Crystal  Symmetry  Theory  Remark  Result
Sc₃Sn₃GaP₂  P6̄2m  ML-DFT (r2SCAN)  -  interband imaginary permittivity ε″ at 5 eV 8.34
Ca2(HF)2(TaF6)(HF2)2F  P4322  ML-r²SCAN shifted to the HSE06 gap  -  n_⊥c (λ = 589 nm) 1.44
Ca₂₀Y₃Mg₁₆Sc  P4mm  ML-DFT (r2SCAN)  -  atomic volume 32.4 Å3/atom
amorphous Se-Ge-Te (37 at.% Ge and 15 at.% Te, balance Se)  -  ML-r²SCAN+rVV10  a learned potential made the glass  average CN 2.7